Surrogate-model predictions

- tetragonal Pt3Ge(112) on top of hexagonal Mg(0001): ML-estimated r2SCAN+rVV10 separation work 3.13 J m⁻²
- hexagonal Pt2B(10-10) on top of orthorhombic KCuO2(010): ML-estimated r2SCAN+rVV10 (remark: this method failed a lab check: work of separation) separation work 0.43 J m⁻²
- orthorhombic Zr2Se(100) on top of fcc Au(100): ML-estimated r2SCAN+rVV10 separation work 2.24 J m⁻²
- γ′-Cu3Al(100) on top of cubic YB12(111): ML-estimated r2SCAN+rVV10 separation work 4.22 J m⁻²
- orthorhombic Ni3B(010) on top of ε-GaSe(0001): ML-estimated r2SCAN+rVV10 (remark: this method failed a lab check: work of separation) separation work 1.3 J m⁻²
- hexagonal Zn(0001) on top of cubic CdTe(100): ML-estimated r2SCAN+rVV10 (remark: this method failed a lab check: work of separation) separation work 0.57 J m⁻²
- Fm-3m Al(100) on I-42d ZnSiAs2(100): ML-estimated r2SCAN+rVV10 (remark: this method failed a lab check: work of separation) separation work 1.02 J m⁻²
- cubic ZrIr3(100) on top of tetragonal Zr3Te(100): ML-estimated r2SCAN+rVV10 separation work 4.8 J m⁻²
- Pm-3m YAg(110) on R-3m RbTbSe2(0001): ML-estimated r2SCAN+rVV10 (remark: this method failed a lab check: work of separation) separation work 0.35 J m⁻²
- Pm-3m CoAl(110) on Fm-3m Li2O(111): ML-estimated r2SCAN+rVV10 (remark: this method failed a lab check: work of separation) separation work 0.57 J m⁻²
- monoclinic MoO2(100) on top of C15 MgCu2(111): ML-estimated r2SCAN+rVV10 separation work 1.98 J m⁻²
- C-ended antiperovskite-type Ti3AlC(111)–V(110) interface: ML-estimated r2SCAN+rVV10 (remark: this method has passed no lab check, and failed one on pairs that react) ideal work of separation (W_sep) 5.46 J m⁻²